Surrogate-model predictions

- P63/mmc Ho(0001) on R-3c NdAlO3(0001): surrogate r2SCAN+rVV10 (remark: this method failed a lab check: work of separation) work of separation 2.24 J/m²
- KI(100) (Fm-3m) covered by Ti5Te4(100) (I4/m): surrogate r2SCAN+rVV10 (remark: this method failed a lab check: work of separation) work of separation 0.19 J/m²
- I-42d MgGeP2(001) on P-4m2 Si3Ge(110) [diamond structure (100)]: surrogate r2SCAN+rVV10 work of separation 2.24 J/m²
- Bi2GeO5(110) (Cmc21) covered by CuS2(100) (Pa-3): surrogate r2SCAN+rVV10 (remark: this method failed a lab check: work of separation) work of separation 0.32 J/m²